crystal & space group & functional & remark & result \\
\hline
amorphous Al$_{0.5}$Ge$_{0.5}$O$_{1.27}$N$_{0.32}$/GaN interface & - & ML-r²SCAN with hybrid band edges & a learned potential made the glass; this method failed a lab check & conduction-edge offset (Al$_{0.5}$Ge$_{0.5}$O$_{1.27}$N$_{0.32}$ relative to GaN) 1.46 eV \\
Cr$_7$Nd$_8$O$_{24}$Y & P-1 & ML-r²SCAN+U and HSE06 & - & optical dielectric constant 4.67 \\